Calculated results with some random noise added

According to approximate HSE06, the complex formed by O incorporated on the Se sublattice and Re incorporated on the W sublattice (O_{Se}–Re_{W}) in 2H-WSe2 (remark: the donor level of Re_W is probably too deep) has a complex binding energy (O_{Se}[0] + Re_{W}[0] -> (O_{Se}–Re_{W})[0], positive if bound) of 0.02 eV. At the approximate HSE06 level, the complex formed by Al incorporated on the Si sublattice and Ge incorporated on the Si sublattice (Al_{Si}–Ge_{Si}) in 4H-SiC (P63mc, No. 186) shows a complex binding energy (Al_{Si}[0] + Ge_{Si}[0] -> (Al_{Si}–Ge_{Si})[0], positive if bound) of 0.13 eV. At the approximate HSE06 level, the complex formed by La incorporated on the Hf sublattice and N incorporated on the O sublattice (La_{Hf}–N_{O}) in polar orthorhombic HfO2 (Pca21, No. 29) (remark: La_Hf–N_O(+4) has rearranged away from the named sites; La_Hf–N_O(+4) may not be converged; the host may rearrange around N_O(+5); N_O(+5) may not be converged) shows a complex binding energy (La_{Hf}[-] + N_{O}[5+] -> (La_{Hf}–N_{O})[4+], positive if bound) of 1.85 eV. At the approximate HSE06 level, Ge on Al's site next to Ti on Al's site in α-Al2O3 (R-3c) shows a complex binding energy (Ge_{Al}[-] + Ti_{Al}[0] -> (Ge_{Al}–Ti_{Al})[-], positive if bound) of -0.45 eV.